Neural-network predictions for known or invented materials (not simulated directly):

Q: What does ML-r²SCAN give for RuNa<sub>2</sub>SbO<sub>6</sub> (space group R-3, #148)?
A: The r2SCAN-BTE orientationally averaged lattice thermal conductivity at 300 K in the isotopically pure limit is 5.4 W m-1 K-1.

Task: estimate the ML-r²SCAN+rVV10 result for amorphous lead hafnium zirconium tungsten oxide (Pb<sub>0.53</sub>Hf<sub>0.19</sub>Zr<sub>0.14</sub>W<sub>0.14</sub>O<sub>1.61</sub>) (remark: a learned potential made the glass).
Answer: per-atom formation energy -2.40 eV/atom

Q: What does ML-r²SCAN give for Ti<sub>2</sub>Hf<sub>5</sub>N<sub>8</sub> (space group Immm, #71)?
A: The bulk resistivity at room temperature is 33.8 μΩ cm.

Task: estimate the ML-HSE result for KAlSe<sub>2</sub>O<sub>8</sub> (space group C2/m, #12).
Answer: estimated band gap 5.48 eV

Q: What does ML-HSE give for a (010) slab of NiLi<sub>4</sub>Si<sub>2</sub>O<sub>7</sub> (space group Cc, #9) (from the bulk band edges)?
A: The VBM depth below vacuum is 6.49 eV.

Task: estimate the ML-r²SCAN result for KCa14Ti7CuPd7O43 (space group R-3).
Answer: enthalpy of formation -2.52 eV/atom

Task: estimate the ML-r²SCAN result for HfNa<sub>2</sub>Se<sub>2</sub>S (space group C2/m, #12).
Answer: hole mass 0.80 m0

Task: estimate the ML-r²SCAN with HSE06 band edges result for an aluminum substitutional on silicon (Al<sub>Si</sub>) in NaSi (space group C2/c, #15) (optimal growth conditions for forming the defect) (remark: further charges may be stable).
Answer: energy of defect formation with the Fermi level at the gap centre 0.99 eV

Q: What does ML-r²SCAN+rVV10 give for C16H17NO2 (space group P-1)?
A: The average electron effective mass is 6.8 m0.

Task: estimate the ML-r²SCAN result for Ca<sub>3</sub>Ge<sub>5</sub> (space group Cmcm, #63) (remark: without LO-TO splitting).
Answer: maximum zone-center phonon frequency (no LO-TO splitting) 251 cm⁻¹

Q: What does ML-r²SCAN give for YGa<sub>2</sub> deposited on AlGaN<sub>2</sub> (000-1)?
A: The γ<sub>int</sub> is 1.06 J/m^2.

Task: estimate the ML-r²SCAN result for amorphous (Hf<sub>0.37</sub>Zr<sub>0.34</sub>Si<sub>0.29</sub>)O<sub>2</sub> (remark: a learned potential made the glass).
Answer: DC dielectric constant 14.5